According to ML-r²SCAN, Al8 Ce1 Pd4 (I4/mmm) has an elastic shear modulus of 76 GPa.

According to ML-r²SCAN, a neutral O vacancy in YAsO4 (P21/c) (O-rich) has a formation energy E_f of 2.43 eV.

At the ML-HSE level, Ba1 Nb1 O6 Ta1 (P3) shows an optical dielectric constant of 3.58.

At the ML-r²SCAN+rVV10 level, Cu(001)/VN(001) (remark: this method failed a lab check) shows a work of separation of 1.88 J/m^2.